## BaPt9In2 (space group R-3m)
ML-r2SCAN results
cohesive energy: 5.29 eV/atom

## PdCuSc (space group I4mm)
ML-r2SCAN results
cohesive energy: 4.63 eV/atom

## Zr6Mn4In15Au5 (space group Cmmm)
ML-r2SCAN results
cohesive energy: 3.65 eV/atom

## Ca2PS (space group R-3m)
ML-r2SCAN+rVV10 results
cohesive energy: 4.50 eV/atom

## Ga4GeS8 (space group F-43m)
ML-r2SCAN+rVV10 results
cohesive energy: 3.73 eV/atom

## Ti3Ga7 (space group C2/m)
ML-r2SCAN results
cohesive energy: 3.77 eV/atom

## Ni5Pt2Cu (space group I4/mmm)
ML-r2SCAN results
cohesive energy: 4.84 eV/atom

## Ga3O4 (space group R3m)
ML-r2SCAN results
cohesive energy: 4.68 eV/atom

## CaSc3Fe4PbC4 (space group Pm-3m)
ML-r2SCAN results
cohesive energy: 5.26 eV/atom

## BBe2 (space group Fd-3m)
ML-r2SCAN results
cohesive energy: 4.50 eV/atom

## Ba2Zn4In (space group P21/m)
ML-r2SCAN results
cohesive energy: 2.01 eV/atom

## Ca2Zr2Bi2As (space group Pm)
ML-r2SCAN+rVV10 results
cohesive energy: 4.38 eV/atom

## Al2In5BiPt3O6 (space group Cmmm)
ML-r2SCAN results
cohesive energy: 4.90 eV/atom

## La6Rh2Pd (space group Immm)
ML-r2SCAN results
cohesive energy: 4.86 eV/atom

## YMo3O6 (space group P63/mcm)
ML-r2SCAN results
cohesive energy: 6.07 eV/atom

## CuSeS3 (space group P3m1)
ML-r2SCAN+rVV10 results
cohesive energy: 3.22 eV/atom

## LiAl2Cd2Cu2AuS8 (space group P-1)
ML-r2SCAN results
cohesive energy: 3.69 eV/atom

## Y2RhIrGa (space group Imm2)
ML-r2SCAN results
cohesive energy: 5.66 eV/atom

## Ba6Au3Ga (space group P21/c)
ML-r2SCAN results
cohesive energy: 3.07 eV/atom

## BaZnTeS (space group P-1)
ML-r2SCAN+rVV10 results
cohesive energy: 3.85 eV/atom

## Er2ZnAs (space group Amm2)
ML-r2SCAN results
cohesive energy: 4.26 eV/atom

## Ga2S3 (space group I41md)
ML-r2SCAN+rVV10 results
cohesive energy: 3.82 eV/atom

## LaGa2Ni2Rh (space group P-4)
ML-r2SCAN results
cohesive energy: 4.71 eV/atom

## KTi9NbB26O5 (space group I4mm)
ML-r2SCAN results
cohesive energy: 6.61 eV/atom

## Sr3In8Co2Bi8Pd3 (space group P4/mmm)
ML-r2SCAN+rVV10 results
cohesive energy: 3.31 eV/atom

## Sr7WN8 (space group Fm-3m)
ML-r2SCAN+rVV10 results
cohesive energy: 4.64 eV/atom

## CuTi3Zn8 (space group P3m1)
ML-r2SCAN results
cohesive energy: 2.71 eV/atom

## Nb10ZnBi6 (space group P-31m)
ML-r2SCAN results
cohesive energy: 4.57 eV/atom

## Sm2Rh3Ge (space group R-3m)
ML-r2SCAN results
cohesive energy: 5.66 eV/atom

## W6S (space group R-3)
ML-r2SCAN results
cohesive energy: 7.19 eV/atom

## Ta3W2Ni4 (space group P4/mmm)
ML-r2SCAN results
cohesive energy: 6.69 eV/atom

## AlIn3Fe8Os4 (space group F-43m)
ML-r2SCAN results
cohesive energy: 4.93 eV/atom